## AuInZn2 in P4mm, #99
ML-DFT-r2SCAN results
mean ε2 over 800–2500 nm (interband only, no Drude term): 52.2

## AgAl2S4 in Fd-3m, #227
ML-DFT-r2SCAN results
mean ε2 over 800–2500 nm (interband only, no Drude term): 7.9

## Sc2AlC6 in Pbam, #55
ML-DFT-r2SCAN results
mean ε2 over 800–2500 nm (interband only, no Drude term): 20.1

## NbGa in P213, #198
ML-DFT-r2SCAN results
mean ε2 over 800–2500 nm (interband only, no Drude term): 38.0

## PdSn3 in Im-3
ML-r²SCAN+rVV10 results
mean ε2 over 800–2500 nm (interband only, no Drude term): 61.5

## CaMg2Ga5PRu2 in P-62m, #189
ML-DFT-r2SCAN results
mean ε2 over 800–2500 nm (interband only, no Drude term): 29.0

## Ba2LaN in Cmcm
ML-r²SCAN+rVV10 results
mean ε2 over 800–2500 nm (interband only, no Drude term): 16.6

## chromium(II) oxide in Fm-3m, #225
ML-DFT-r2SCAN results
mean ε2 over 800–2500 nm (interband only, no Drude term): 11.3

## Hf6SiSn2 in C2/m, #12
ML-DFT-r2SCAN results
mean ε2 over 800–2500 nm (interband only, no Drude term): 30.5

## HfFeSiAl in F-43m, #216
ML-DFT-r2SCAN results
mean ε2 over 800–2500 nm (interband only, no Drude term): 27.8

## La2Sc6Ga3 in P-62m, #189
ML-DFT-r2SCAN results
mean ε2 over 800–2500 nm (interband only, no Drude term): 34.8

## MoRh6Ge2 in C2/m, #12
ML-DFT-r2SCAN results
mean ε2 over 800–2500 nm (interband only, no Drude term): 58.7

## BaZn14Ga2SnGe2Rh in P4/nmm, #129
ML-DFT-r2SCAN results
mean ε2 over 800–2500 nm (interband only, no Drude term): 53.7

## Al3Cu3Ni4Os7Au7 in P-3m1, #164
ML-DFT-r2SCAN results
mean ε2 over 800–2500 nm (interband only, no Drude term): 53.7

## La2Cu2P3 in C2/m, #12
ML-DFT-r2SCAN results
mean ε2 over 800–2500 nm (interband only, no Drude term): 11.9

## La2FeTe4 in I-4m2, #119
ML-r²SCAN+rVV10 results
mean ε2 over 800–2500 nm (interband only, no Drude term): 4.0

## Hf2Ag5Sn2 in P-6m2, #187
ML-DFT-r2SCAN results
mean ε2 over 800–2500 nm (interband only, no Drude term): 34.3

## ZnNiPtSbGe in P4/nmm, #129
ML-DFT-r2SCAN results
mean ε2 over 800–2500 nm (interband only, no Drude term): 34.3

## W5Al6In in P2/m, #10
ML-DFT-r2SCAN results
mean ε2 over 800–2500 nm (interband only, no Drude term): 33.9

## HfCoGa in Pnma
ML-DFT-r2SCAN results
mean ε2 over 800–2500 nm (interband only, no Drude term): 37.5

## Ba12AlSi5 in Immm, #71
ML-DFT-r2SCAN results
mean ε2 over 800–2500 nm (interband only, no Drude term): 14.3

## Ca2Ir3PtSb4 in P-4m2
ML-DFT-r2SCAN results
mean ε2 over 800–2500 nm (interband only, no Drude term): 33.3

## Y3AgSb2As2 in P4/mmm
ML-r²SCAN+rVV10 results
mean ε2 over 800–2500 nm (interband only, no Drude term): 12.8

## Ca2Sn3As in I41/amd, #141
ML-DFT-r2SCAN results
mean ε2 over 800–2500 nm (interband only, no Drude term): 39.8

## Ru2Ir3Pt2B5 in P3m1, #156
ML-DFT-r2SCAN results
mean ε2 over 800–2500 nm (interband only, no Drude term): 35.6

## SrNi3Ga2 in P6/mmm, #191
ML-DFT-r2SCAN results
mean ε2 over 800–2500 nm (interband only, no Drude term): 38.3

## GaCu in P4/nmm, #129
ML-DFT-r2SCAN results
mean ε2 over 800–2500 nm (interband only, no Drude term): 34.8

## Ca5LaZrFe9O18 in Cm, #8
ML-r²SCAN+rVV10 results
mean ε2 over 800–2500 nm (interband only, no Drude term): 2.1

## La2CuY4Li3 in P-4m2
ML-DFT-r2SCAN results
mean ε2 over 800–2500 nm (interband only, no Drude term): 39.0

## YScSbTe4 in P21/m, #11
ML-r²SCAN+rVV10 results
mean ε2 over 800–2500 nm (interband only, no Drude term): 5.4

## RuNiCu in P2/m, #10
ML-DFT-r2SCAN results
mean ε2 over 800–2500 nm (interband only, no Drude term): 73.3

## Ba6Ca3O2 in I4/mmm
ML-r²SCAN+rVV10 results
mean ε2 over 800–2500 nm (interband only, no Drude term): 22.8